Calculated results with some random noise added

| Compound | Space group | Case | Method | Remark | Result |
|---|---|---|---|---|---|
| CaF2 | Fm-3m | defect pair of the F self-interstitial and a substitutional O impurity at the F site (F_{i}–O_{F}) | approximate hybrid DFT (HSE06) | O_F–F_i(-2) is lower with its parts further apart | transition level above valence band (-1/-2) 4.9 eV |
| w-AlN | - | defect pair of a substitutional Si impurity at the Al site and a substitutional Ge impurity at the Al site (Si_{Al}–Ge_{Al}) | approximate hybrid DFT (HSE06) | - | transition level above valence band (0/-2) 5.72 eV |
| baddeleyite-type HfO2 | - | defect pair of an O vacancy and a substitutional S impurity at the O site (V_{O}–S_{O}) | approximate hybrid DFT (HSE06) | a level of S_O–v_O may be missing | transition level above valence band (0/-2) 5.25 eV |
| monoclinic ZrO2 | P21/c | defect pair of an O vacancy and a substitutional Ca impurity at the Zr site (V_{O}–Ca_{Zr}) | approximate hybrid DFT (HSE06) | - | transition level above valence band (0/-1) 4.3 eV |
| wurtzite GaN | P63mc | defect pair of a substitutional Li impurity at the Ga site and a substitutional Al impurity at the Ga site (Li_{Ga}–Al_{Ga}) | approximate hybrid DFT (HSE06) | - | transition level above valence band (-1/-2) 1.41 eV |
| beta-Si3N4 | P63/m | defect pair of the O interstitial and a substitutional Hf impurity at the Si site (O_{i}–Hf_{Si}) | approximate hybrid DFT (HSE06) | - | transition level above valence band (0/-2) 2.35 eV |
| bixbyite In2O3 | Ia-3 | substitutional N impurity at the O site (N_{O}) | approximate hybrid DFT (HSE06) | N_O(+5) may not be converged | transition level above valence band (+5/+4) -0.13 eV |
| monoclinic Ga2O3 | - | defect pair of a substitutional Li impurity at the Ga site and a substitutional Ca impurity at the Ga site (Li_{Ga}–Ca_{Ga}) | approximate hybrid DFT (HSE06) | - | transition level above valence band (-1/-2) 2.16 eV |
| zinc blende InP | - | defect pair of a substitutional C impurity at the P site and a substitutional C impurity at the P site (C_{P}–C_{P}) | approximate hybrid DFT (HSE06) | - | transition level above valence band (+2/-2) 0.81 eV |
| alpha-quartz SiO2 | - | Si vacancy (V_{Si}) | approximate hybrid DFT (HSE06) | v_Si(-3) may not be converged; v_Si(-4) may not be converged | transition level above valence band (-3/-4) 6.09 eV |
| wurtzite ZnO | P63mc | defect pair of an O vacancy and an O vacancy (V_{O}–V_{O}) | approximate hybrid DFT (HSE06) | v_O–v_O(+4) may not be converged | transition level above valence band (+4/+2) 1.04 eV |
| hexagonal GeO2 | - | defect pair of a substitutional Y impurity at the Ge site and a substitutional Si impurity at the Ge site (Y_{Ge}–Si_{Ge}) | approximate hybrid DFT (HSE06) | Si_Ge–Y_Ge can rearrange into a lower defect | transition level above valence band (0/-1) 2.18 eV |
| bixbyite Y2O3 | - | defect pair of an Y vacancy and a substitutional Ca impurity at the Y site (V_{Y}–Ca_{Y}) | approximate hybrid DFT (HSE06) | the host may rearrange around Ca_Y–v_Y(+1); the host may rearrange around Ca_Y–v_Y(0) | transition level above valence band (+1/0) 1.05 eV |
| 2H-WSe2 | - | substitutional Cl impurity at the Se site (Cl_{Se}) | approximate hybrid DFT (HSE06) | - | transition level above valence band (+1/0) 0.96 eV |
| B1 MgO | - | defect pair of a Mg vacancy and a substitutional Li impurity at the Mg site (V_{Mg}–Li_{Mg}) | approximate hybrid DFT (HSE06) | the host may rearrange around Li_Mg–v_Mg(+1) | transition level above valence band (+1/0) 0.2 eV |
| 4H-SiC | - | substitutional S impurity at the C site (S_{C}) | approximate hybrid DFT (HSE06) | - | transition level above valence band (+2/+1) 2.44 eV |
| zinc blende ZnSe | - | defect pair of the H interstitial and a Se vacancy (H_{i}–V_{Se}) | approximate hybrid DFT (HSE06) | - | transition level above valence band (+1/-1) 2.1 eV |
| ordered Hf0.5Zr0.5O2 | Pc | defect pair of a substitutional W impurity at the Hf site and a substitutional Sr impurity at the Hf site (W_{Hf}–Sr_{Hf}), an ordered alloy | approximate hybrid DFT (HSE06) | - | transition level above valence band (-2/-3) 4.86 eV |
| ZB GaAs | - | defect pair of the H interstitial and a Ga vacancy (H_{i}–V_{Ga}) | approximate hybrid DFT (HSE06) | v_Ga–H_i can rearrange into a lower defect | transition level above valence band (0/-1) 0.87 eV |
| cubic Sc2O3 | Ia-3 | Mg on Sc's site next to Si on Sc's site | approximate hybrid DFT (HSE06) | - | transition level above valence band (0/-2) 6.02 eV |
| zircon-type ZrSiO4 | - | Zr vacancy (V_{Zr}) | approximate hybrid DFT (HSE06) | v_Zr(-4) may not be converged | transition level above valence band (-2/-4) 1.95 eV |
| cassiterite (SnO2) | - | defect pair of a substitutional Zn impurity at the Sn site and a substitutional Al impurity at the Sn site (Zn_{Sn}–Al_{Sn}) | approximate hybrid DFT (HSE06) | - | transition level above valence band (-2/-3) 2.28 eV |
| c-BN | - | defect pair of a N vacancy and a substitutional C impurity at the B site (V_{N}–C_{B}) | approximate hybrid DFT (HSE06) | C_B–v_N can rearrange into a lower defect | transition level above valence band (+2/+1) 3.05 eV |